Machine-learning estimates, not calculations

Calculations on AlInAs₂(112) [P4̄m2] [zincblende (110)] deposited on Mg₃P₂(110) [Ia3̄] with ML-estimated r²SCAN+rVV10 yield a work of separation of 1.6 J m-2.

Calculations on ThP(100) [Fm3̄m] deposited on AgAlS₂(101) [I4̄2d] with ML-estimated r²SCAN+rVV10 (remark: this method failed a lab check: work of separation) yield a work of separation of 1.1 J m-2.

With ML-estimated r²SCAN+rVV10, we obtain for Ti₃Al(0001) [P6₃/mmc] deposited on FePt(001) [P4/mmm] a work of separation of 5.1 J m-2.

Calculations on Ta₂C(0001) [P3̄m1] deposited on Mo₂C(010) [Pbcn] with ML-estimated r²SCAN+rVV10 yield a work of separation of 5.3 J m-2.

With ML-estimated r²SCAN+rVV10, we obtain for CoSn(101̄0) [P6/mmm] deposited on Ta₂AlC(0001) [P6₃/mmc] a work of separation of 4.6 J m-2.

With ML-estimated r²SCAN+rVV10, we obtain for NaBr(100) [Fm3̄m] deposited on ZrO₂(100) [P4₂/nmc] a work of separation of 0.6 J m-2.

With ML-estimated r²SCAN+rVV10, we obtain for ScTe(101̄0) [P6₃/mmc] deposited on Zr₅Si₃(0001) [P6₃/mcm] a work of separation of 1.4 J m-2.

With ML-estimated r²SCAN+rVV10, we obtain for I41/amd ScVO4(110) on R-3c AlF3(10-11) a work of separation of 1.1 J m-2.

With ML-estimated r²SCAN+rVV10, we obtain for YPO₄(110) [I4₁/amd] deposited on NiF₂(100) [P4₂/mnm] a work of separation of 1.8 J m-2.

Calculations on Rh(001) on Pd2Si(0001) (Fe2P structure) with ML-estimated r²SCAN+rVV10 (remark: this method has passed no lab check, and failed one on pairs that react) yield a work of separation of 3.7 J m-2.

With ML-estimated r²SCAN+rVV10, we obtain for Ba₅Nb₄O₁₅(0001) [P3̄m1] deposited on ZnGa₂O₄(111) [Fd3̄m] a work of separation of 2.1 J m-2.

Calculations on Zr₃GeO₈(001) [I4̄2m] deposited on ZnSiN₂(010) [Pna2₁] with ML-estimated r²SCAN+rVV10 yield a work of separation of 3 J m-2.

Calculations on TaNi₃(010) [Pmmn] deposited on RbHoSe₂(101̄4) [R3̄m] with ML-estimated r²SCAN+rVV10 (remark: this method failed a lab check: work of separation) yield a work of separation of 1.8 J m-2.

Calculations on NdSb(100) [Fm3̄m] deposited on PbCl₂(001) [Pnma] with ML-estimated r²SCAN+rVV10 (remark: this method failed a lab check: work of separation) yield a work of separation of 0.4 J m-2.

With ML-estimated r²SCAN+rVV10, we obtain for Pd₂B(101) [Pnnm] deposited on Ti₃AlC(111) [Pm3̄m] a work of separation of 4.3 J m-2.

With ML-estimated r²SCAN+rVV10, we obtain for VRh₃(110) [Pm3̄m] deposited on Y₆WO₁₂(101̄1) [R3̄] (remark: this method failed a lab check: work of separation) a work of separation of 2.3 J m-2.